Values estimated by a neural network for real and hypothetical materials (not first-principles results).

With ML-DFT-r2SCAN, we obtain for K3BeB5O10 (P21/c) a hole effective mass of 18 m0.
Calculations on Sr<sub>3</sub>NiSn<sub>4</sub>O<sub>12</sub> (Pm) with ML-DFT-r2SCAN yield a hole effective mass of 4 m0.
With ML-r²SCAN+rVV10, we obtain for SrBiAgTe3 (P21/m) a hole effective mass of 0.8 m0.
With ML-r²SCAN+rVV10, we obtain for Sr<sub>12</sub>H<sub>17</sub>N<sub>3</sub>O<sub>3</sub> (P-1) a hole effective mass of 7 m0.
With ML-DFT-r2SCAN, we obtain for Rb4Li3Si3Te4Se6 (P21/c) a hole effective mass of 2.8 m0.
With ML-r²SCAN+rVV10, we obtain for RbBaHgBi (F-43m) a hole effective mass of 0.4 m0.
With ML-r²SCAN+rVV10, we obtain for NaCoGaTe<sub>3</sub> (P2<sub>1</sub>/m) a hole effective mass of 0.8 m0.
With ML-r²SCAN+rVV10, we obtain for B6H16ClN (P31c) a hole effective mass of 11 m0.
With ML-r²SCAN+rVV10, we obtain for BaY<sub>2</sub>Ag<sub>2</sub>SnS<sub>6</sub> (R32) a hole effective mass of 0.7 m0.
With ML-DFT-r2SCAN, we obtain for Ca15PoS14 (P-3m1) a hole effective mass of 0.9 m0.
With ML-DFT-r2SCAN, we obtain for TiGe<sub>23</sub>N<sub>32</sub> (C2/m) a hole effective mass of 1.3 m0.
With ML-r²SCAN+U, we obtain for ZrTa<sub>2</sub>Co<sub>2</sub>NiSb<sub>2</sub>O<sub>14</sub> (P-1) a hole effective mass of 8 m0.